Surrogate-model predictions

crystal, symmetry, system, method, result
rock-salt MgO, -, C atom occupying an O site paired with P at a Mg site, ML-predicted HSE06, binding energy for E_F pinned at mid-gap 4.01 eV
fluorite CaF2, -, Cd on Ca's site next to interstitial Li, ML-HSE06, binding energy of the +2 complex -0.06 eV
diamond cubic Si, Fd-3m, "N on Si's site next to interstitial vanadium (V, which isn't a vacancy)", ML-predicted HSE, pair binding energy (energy cost of separating the pair) for Fermi level at the conduction band minimum 2.1 eV
polar orthorhombic HfO2, -, Sc on Hf's site next to interstitial Ni, ML-estimated HSE06, binding energy of the complex formed via Sc_Hf(-1) + Ni_i(+4) → Sc_Hf–Ni_i(+3) 1.34 eV